MgTe [P6_3mc], point defect Li(Mg) by ML-r²SCAN+rVV10 with HSE06 band edges (remark: further charges may be stable) → ε(+1/0) − Ev 0.4 eV
BaSe4W [P2_1/c], point defect C(Se) by ML-r²SCAN with HSE06 band edges (remark: further charges may be stable) → ε(+1/0) − Ev 0.8 eV
MoSeS [P-3m1], F on Se's site by ML-r²SCAN+rVV10 with HSE06 band edges (remark: further charges may be stable) → ε(+1/0) − Ev 0.5 eV
orthorhombic perovskite O3ScY, point defect N(O) by ML-HSE (remark: further charges may be stable) → ε(+1/0) − Ev 1.9 eV